Estimates for ideal, clean interfaces

Ni(001) on Nb2O5(100) (B-type pentoxide structure); estimated r2SCAN+rVV10 (remark: this method failed a lab check: a work of adhesion's change between two substrates); ideal work of separation 1.5 J/m²
Pb (001)/YAlO₃ (010) interface; estimated r2SCAN+rVV10 (remark: this method failed a lab check: a work of adhesion's change between two substrates); ideal work of separation 1.1 J/m²
Pnma Cr3C2(001) on Pa-3 CuS2(110); estimated r2SCAN+rVV10; ideal work of separation 3.7 J/m²
monoclinic Al₂O₃ (100) with a hexagonal Zr₂InN (0001) overlayer; estimated r2SCAN+rVV10 (remark: this method failed a lab check: work of separation); ideal work of separation 1.4 J/m²
C2/m Ga2O3(100) on Pnma SrZrO3(010); estimated r2SCAN+rVV10; ideal work of separation 1.8 J/m²
Fm-3m Al(100) on Fm-3m Cs2TeBr6(100); estimated r2SCAN+rVV10 (remark: this method failed a lab check: work of separation); ideal work of separation 0.2 J/m²
rhombohedral InBO₃ (101̄1) with a hexagonal Cd (101̄0) overlayer; estimated r2SCAN+rVV10 (remark: this method failed a lab check: work of separation); ideal work of separation 0.9 J/m²
I-43d Cu15Si4(100) on Fm-3m ErSb(100); estimated r2SCAN+rVV10; ideal work of separation 1.8 J/m²